compound; theory; remark; Schottky barrier height for electrons [eV]
TaRh3 on diamond(111); ML-r2SCAN with HSE06 band edges; this method failed a lab check; 4.3